ML-r²SCAN+rVV10 gives orthorhombic indium chromium arsenide InCr2As3 (Cmcm, #63) a modulus of the electron spin polarization P(EF) of 1 %.